Approximate values from a learned model for materials that may not exist (not first-principles results).

[ML-HSE06 on a learned potential's paths] orthorhombic NaIn2SiSe8 (Pmma, #51), Na vacancy hopping, ion charge: 2, path: the easiest: migration barrier = 0.70 eV
[ML-r2SCAN with HSE06's shift] glassy Hf14Ba13.2La12.7Al2.5O44.3N13.2 (remark: a learned potential made the glass; this method failed a lab check): estimated optical band gap Eg from the Tauc plot = 3.45 eV
[ML-r2SCAN] orthorhombic SrZn2Ag2GeRh (Cmmm, #65), (0 1 0)-oriented surface: work function φ = 3.38 eV
[an ML model of a dielectric-dependent hybrid + spin-orbit coupling] junction between Ca0.5Pb0.5ZrO3 and Ba0.5Pb0.5HfO3 on a (001) La0.5Y0.5Sc0.75Lu0.25O3 substrate (remark: this method failed a lab check): Ev(Ca0.5Pb0.5ZrO3) - Ev(Ba0.5Pb0.5HfO3) = 0.61 eV
[ML-PBEsol] hexagonal YC2Al3 (P6/mmm, #191): intrinsic resistivity at 300 K = 23.3 μΩ·cm
[ML-r2SCAN+rVV10] rhombohedral Na4CdP2 (R-3m, #166): effective hole mass = 1.53 m0
[ML-r2SCAN+rVV10] film of ilmenite-type CaSnO3 (01-12) on AlN (11-20) (remark: this method failed a lab check): work of separation = 2.93 J/m2
[ML-HSE06] orthorhombic NH4LuF4 (Pnma, #62): estimated band gap = 8.93 eV
[an ML model of a dielectric-dependent hybrid + spin-orbit coupling] junction between LaScO3 and LaIn0.5Lu0.5O3 on a (001) PbHfO3 substrate (remark: this method failed a lab check): Ev(LaScO3) - Ev(LaIn0.5Lu0.5O3) = -0.25 eV
[ML-r2SCAN] Mn2Rh3Sn (Cmmm): shear elastic modulus = 86 GPa
[ML-r2SCAN] hexagonal Hf (P63/mmc, #194), dilute Rh solute: enthalpy of dissolution of the solute from its elemental form = -0.20 eV
[ML-r2SCAN] ScAgO2 (R-3m): clamped-ion dielectric permittivity ε(∞) = 5.33
[ML-r2SCAN+rVV10 with HSE06 band edges] Al (111)/pseudobrookite-structured Ta3N5 (110) interface: n-SBH = 0.25 eV
[ML-r2SCAN with HSE06's shift] amorphous Nb44Y44Al12 oxide (remark: a learned potential made the glass; this method failed a lab check): estimated optical band gap Eg from the Tauc plot = 4.50 eV
[ML-r2SCAN] amorphous Ge20As18Se46Te16 (remark: a learned potential made the glass): static relative permittivity εr = 11.7
[ML-DD-RSH-CAM] monoclinic ordered Cd0.5Zn0.5Se (Cm, #8), Zn_Se (remark: further charges may be stable): ε(0/-) − Ev = 2.43 eV
[ML-r2SCAN] cubic CuFeRh4S8 (F-43m, #216), (1 0 0)-oriented surface, from the bulk band edges: ionization potential (IP) = 5.64 eV
[ML-r2SCAN] rhombohedral Hf8In6Co9Ag2Au2 (R-3m, #166), neutral V_Hf, Hf-rich: energy of formation = 2.46 eV
[ML-r2SCAN+rVV10] film of WO3 (001) on K2HgO2 (001) (remark: this method failed a lab check): work of separation = 0.35 J/m2
[ML-r2SCAN+U] triclinic Cu3HgMnSbO6 (P1, #1): shear elastic modulus = 27.6 GPa
[ML-r2SCAN] tetragonal Ti10ON10 (P4/mmm, #123), (0 0 1)-oriented surface: work function φ = 3.09 eV
[ML-r2SCAN on a learned potential's paths] Hg3Al2Se6 (R3), Se migration by the vacancy mechanism, charge: -2, path: the easiest: migration barrier = 0.91 eV
[ML-r2SCAN] monoclinic Sc5Ga3 (C2/m, #12): estimated band gap = 0.00 eV
[ML-r2SCAN with hybrid band edges] GaN–Ca2Bi2O5 interface (remark: a learned potential made the glass; this method failed a lab check): ΔEc (Ca2Bi2O5 relative to GaN) = 0.54 eV
[ML-r2SCAN+rVV10] monoclinic ordered Ti2Te0.4Se0.6S6 (P21/c, #14), at 300 K: isotopically pure lattice thermal conductivity = 2.45 W/m-K
[ML-r2SCAN] cubic LaRuSn3 (Pm-3n, #223): incompressibility = 92 GPa
[ML-r2SCAN+U] Li5Fe2N2F11 (P1): E_f = -2.48 eV per atom
[ML-r2SCAN with HSE06 band edges] Hf2Pd on a 4H-SiC (0001) substrate (remark: this method failed a lab check): n-SBH = 1.09 eV
[ML-r2SCAN] amorphous Al74Y26 oxide (remark: a learned potential made the glass): estimated Eg (with band tails) = 4.23 eV
[ML-r2SCAN+U] triclinic MgTiNiO4 (P-1, #2), (3 1 0)-oriented surface, from the bulk band edges: ionization potential (IP) = 6.43 eV
[ML-r2SCAN] tetragonal Ga2TeSe4 (P42/mcm, #132): estimated band gap = 1.70 eV
[ML-r2SCAN+rVV10 with HSE06 band edges] Ag2InGaTe4 (I-4), V on Ga's site (remark: further charges may be stable): ε(0/-) − Ev = 1.04 eV